Estimates, from a fitted model

For each compound: ML-estimated bandgap [eV]; ML-estimated formation enthalpy [eV/atom]
CePr6ScO12 | 3.1 -3.8
Li0.97Zn0.03NbO3 | 3.9 -2.8
K2AgGa3Se6 | 1.9 -0.9
Nd2Ir2S7 | 1.2 -1.3
Mg0.95Hg0.05CuS2 | 1.8 -0.9
AgLi2NbSe4 | 2.2 -0.9
Ca0.9Mn0.1ZnF4 | 7.6 -3.4
K4Mg3SrF12 | 10.7 -3.6
Ba3B1.1As0.9S6 | 2.8 -1.5
NbBiSe2O8 (space group Pbca) | 3.2 -1.5
RbDySe2 (space group R-3m, no. 166) | 3.1 -2.0
NaCl0.6Br0.4 | 7.4 -2.0
KFeC6Br3O3 | 3.3 -0.55
Gd0.8In1.2Sn2O7 | 4.0 -2.3
Cu1.827Na0.203Zn1.04Ge0.66Si0.31S4 | 2.3 -0.65
Ru0.8Ir0.2Se2 | 0.73 -0.54